{"formula": "crystalline Tl3Nb on amorphous Al2O3", "xc": "ML-r²SCAN", "remark": "a learned potential made the glass; this method failed a lab check", "effective work function [eV]": 3.88}
{"formula": "Sr4MgNb3O12", "sg": "Im-3m", "case": "Sr and Nb on each other's sites, charge: 0", "xc": "ML-r²SCAN", "energy to exchange two nearby atoms [eV]": 4.44}
{"formula": "In(101)/YAlO3(010)", "xc": "ML-r2SCAN+rVV10 with HSE06 band edges", "electron barrier [eV]": 3.52}
{"formula": "amorphous Si75Mg25 oxynitride with 9% N", "xc": "ML-r²SCAN", "remark": "a learned potential made the glass", "formation energy [eV/atom]": -2.71}
{"formula": "monolayer ZrSe2 on Cu3Au(111)", "xc": "ML-r2SCAN+rVV10", "unrelaxed work of separation [J/m²]": 0.89}
{"formula": "β-In0.5Ga1.5O3/β-Al0.25In0.25Ga1.5O3 on β-Al0.25Ga1.75O3(010)", "xc": "an ML model of a dielectric-dependent hybrid + spin-orbit coupling", "remark": "this method failed a lab check", "hole barrier from the first layer into the second [eV]": 0.04}
{"formula": "YCu5 contact to ZnTe(110)", "xc": "ML-r2SCAN with HSE06 band edges", "remark": "this method failed a lab check", "electron barrier [eV]": 0.82}
{"formula": "BiOI monolayer contacted by NiSi2(111)", "xc": "ML-r2SCAN+rVV10", "unrelaxed work of separation [J/m²]": 0.28}
{"formula": "ScSr2CoN2", "sg": "P4_2/mnm", "case": "at 300 K", "xc": "ML-r²SCAN", "isotopically pure lattice thermal conductivity [W/(m K)]": 8.5}
{"formula": "Ir", "sg": "Fm-3m", "case": "dilute Au solute", "xc": "ML-r²SCAN", "heat of solution from its element [eV]": 1.44}
{"formula": "In2VTe3", "sg": "P4/mmm", "xc": "ML-r²SCAN", "formation energy [eV/atom]": -0.36}
{"formula": "Rh2Sn on CdZnTe2(001)", "xc": "ML-r2SCAN with HSE06 band edges", "remark": "this method failed a lab check", "electron barrier [eV]": 0.78}
{"formula": "uranyl chloride", "sg": "Pnma", "xc": "ML-r²SCAN", "remark": "without LO-TO splitting", "highest zone-center phonon frequency [cm-1]": 941}
{"formula": "LaBiSe3", "sg": "Pnma", "case": "(001) facet", "xc": "ML-r2SCAN+rVV10", "ionization energy [eV]": 5.54}
{"formula": "BaFr2SnTeS3", "sg": "Cm", "xc": "ML-r2SCAN and r2SCAN+rVV10", "electronic permittivity": 4.40}
{"formula": "MoC4", "sg": "Immm", "xc": "ML-r2SCAN+rVV10, quasi-harmonic to first order", "mean linear thermal expansion at 300 K by r2SCAN [10⁻⁶/K]": 4.9}